A fitted model's guesses for materials that may not exist (not simulated directly)

At the ML-r2SCAN meta-GGA level, K3IrF7 [Cm] shows an energy offset ΔE to the next same-spin valence band of 0.021 eV.